These calculated values have been blurred a little, so none is exact

approximate r2SCAN predicts that interstitially diffusing Zr in charge state +4 in HfO2 (polar orthorhombic) (remark: r2SCAN's barrier changed by +0.48 eV from the smaller supercell to the larger, so it may not be converged in the cell's size) has a rate-limiting migration barrier (along [0 0 1]) of 3.07 eV.